# Learned estimates of DFT results for real and hypothetical materials

When Sc2BiSi2Te2 [R-3m, #166] is calculated with ML-r2SCAN, the estimated Eg is 0.0 eV.
When As vacancy in WSi2As4 [R3m] is calculated with ML-HSE06 (remark: further charges may be stable), the (1+/0) charge transition level above the VBM is 0.2 eV.
When Pm-3m BaMoO3(100) on Imma Zn2SnO4(010) [spinel (110)] is calculated with ML-r²SCAN+rVV10 with HSE06 band edges (remark: this method failed a lab check), the electron injection barrier is 0.1 eV.
When Na2SnO3 (sodium metastannate) [Cmcm, #63] (temperature: 300) is calculated with ML-r2SCAN, the Tr(κL)/3 of the isotopically pure material at 300 K (BTE, r2SCAN functional) is 6 W/(m·K).
When tantalum in ruthenium at 500 K is calculated with ML-r2SCAN, the ΔG_seg at grain boundaries is -0.3 eV.
We ran ML-r²SCAN+rVV10 on the Cd2TeS (11-20) surface [P3m1, #156] and found that its γ_surf is 0.3 J/m^2.
When V3ScTb3S2Br [P4/m, #83] is calculated with ML-r²SCAN+D4, the bulk modulus is 80 GPa.
When InEuCeK7Br14 [P-31c, #163] is calculated with ML-r²SCAN+rVV10, the heat of formation is -1.9 eV per atom.
We ran ML-r2SCAN on GdCs2F5 [Pnma, #62] and found that its estimated Eg is 6.4 eV.
We ran ML-RPBE on the AlTi3C (001) surface [Cmcm, #63] and found that its adsorption energy of atomic hydrogen at the GGA-RPBE level is -1.0 eV.
When melt-quenched amorphous Sb-Ge-S-Se (28 at.% Ge, 22 at.% S and 18 at.% Se, balance Sb) is calculated with ML-r²SCAN+rVV10 (remark: a learned potential made the glass), the ρ is 4.8 g/cm³.
We ran ML-r2SCAN on a-Y-Bi-Cu-La (21 at.% Bi, 21 at.% Cu and 13 at.% La, balance Y) (remark: a learned potential made the glass) and found that its per-atom formation energy is -0.4 eV per atom.